A fitted model's guesses for possibly hypothetical materials (not calculations).

| compound | space group | case | theory | remark | result |
|---|---|---|---|---|---|
| I-42d ZnSnSb2(100) covered by Fm-3m Pt(111) | - | - | ML-r2SCAN+rVV10 with HSE06 band edges | this method failed a lab check | Φ_Bn 0.4 eV |
| monoclinic Li2Ca10CeNbB10 | Cm, #8 | - | ML-r2SCAN | - | predicted band-gap energy 0.0 eV |
| CuGe2P3 | Imm2 | - | ML-r2SCAN | - | heat of formation -0.1 eV per atom |
| Sn(100)/Si-terminated CoSi(111) interface | - | - | ML-r2SCAN+rVV10 | this method failed a lab check | interfacial work of separation 2.0 J m-2 |
| tetragonal Cu2PtGe2 | I4/mmm, #139 | - | ML-r2SCAN | - | heat of formation 0.0 eV per atom |
| ML MoTe2/ZrTe2 interface | - | - | ML-r2SCAN+rVV10 with HSE06 band edges | this method failed a lab check | Φ_Bn 1.2 eV |
| Cs3BiV2O8 | P-3m1 | - | ML-PBEsol+U | without LO-TO splitting | ω_max(Γ) 923 cm-1 |
| hexagonal C | P63/mmc, #194 | single manganese impurity atom | ML-r2SCAN+rVV10 | - | heat of solution with respect to the pure elemental solute 5.0 eV |
| hexagonal LaCo4B(10-11) | P6/mmm, #191 | - | ML-r2SCAN | - | surface energy γ 1.8 J m-2 |
| trigonal YCuBeAs2 | P3m1, #156 | - | ML-HSE06 | - | predicted band-gap energy 0.5 eV |
| Fm-3m NaI(100)/C2/m BaBi2O4(100) interface | - | - | ML-r2SCAN+rVV10 with HSE06 band edges | - | VBO (NaI relative to BaBi2O4) 0.1 eV |
| orthorhombic NaC | Immm, #71 | interchange of one Na atom and one C atom, charge: 0 | ML-r2SCAN | - | energy required to interchange two atoms on nearby lattice sites 3.1 eV |
| amorphous La41S52In7 | - | - | ML-r2SCAN+rVV10 | a learned potential made the glass | Young's modulus (Y) 52 GPa |
| amorphous magnesium hafnium zirconium oxynitride (Hf/(Mg+Hf+Zr) = 0.39, Zr/(Mg+Hf+Zr) = 0.12, N/(N+O) = 0.31) | - | - | ML-r2SCAN+rVV10 | a learned potential made the glass | ΔE_form -2.7 eV per atom |
| Li8N2Se | I41md | F on N's site, in the growth that favours it most | ML-r2SCAN with HSE06 band edges | further charges may be stable | defect formation energy with E_F halfway between the VBM and CBM 0.8 eV |
| CuAs2F | Cmcm | - | ML-HSE06 | - | predicted band-gap energy 0.0 eV |